Estimates from a network trained on simulations for real and hypothetical materials (not calculations):

ML-r2SCAN+U run on Sr2FeCrO5 (Pmc2_1) finished: electronic permittivity = 4.74
ML-DFT-r2SCAN run on Y3AuPd3Sn2 (P6/mmm), neutral Y vacancy, Y-rich finished: formation energy = 3.23 eV